Predictions of a model fitted to DFT (not calculations):

Calculations on NbAu2 on 4H-SiC(0001) with ML-r2SCAN with HSE06 band edges (remark: this method failed a lab check) yield an electron barrier height of 1.5 eV.

Calculations on PdCu3 on H-terminated diamond(001) with ML-r2SCAN with HSE06 band edges (remark: this method failed a lab check) yield an electron barrier height of 4.9 eV.

Calculations on VB2 on Si(110), with Ge segregated at the interface with ML-r2SCAN with HSE06 band edges (remark: this method failed a lab check) yield an electron barrier height of 0.5 eV.

With ML-r2SCAN with HSE06 band edges, we obtain for Pt3Sn on BP(110) (remark: this method failed a lab check) an electron barrier height of 1.2 eV.

Calculations on PdSn on 4H-SiC(000-1) with ML-r2SCAN with HSE06 band edges (remark: this method failed a lab check) yield an electron barrier height of 1.4 eV.

With ML-r2SCAN with HSE06 band edges, we obtain for ScCu on Si(111), with Au segregated at the interface (remark: this method failed a lab check) an electron barrier height of 0.2 eV.

Calculations on Zr2Pd on N-terminated diamond(001) with ML-r2SCAN with HSE06 band edges (remark: this method failed a lab check) yield an electron barrier height of 3.5 eV.

With ML-r2SCAN with HSE06 band edges, we obtain for Zr3Si2 on CdZnTe2(001) (remark: this method failed a lab check) an electron barrier height of 0.8 eV.

Calculations on ScRh3 on AlGaN2(000-1) with ML-r2SCAN with HSE06 band edges (remark: this method failed a lab check) yield an electron barrier height of 1.0 eV.

Calculations on MgCu2 on 6H-SiC(0001) with ML-r2SCAN with HSE06 band edges (remark: this method failed a lab check) yield an electron barrier height of 1.3 eV.

With ML-r2SCAN with HSE06 band edges, we obtain for Cu2As on In2AsP(001) (remark: this method failed a lab check) an electron barrier height of 0.0 eV.

Calculations on ZrSi on AlGaN2(0001) with ML-r2SCAN with HSE06 band edges (remark: this method failed a lab check) yield an electron barrier height of 1.4 eV.